formula  symmetry  system  functional  heat of solution with respect to the pure elemental solute [eV]
Mn  Im-3m  dilute Sc solute  ML-r2SCAN meta-GGA  0.13
Cu  P63/mmc  dilute Mn solute  ML-r2SCAN meta-GGA  0.17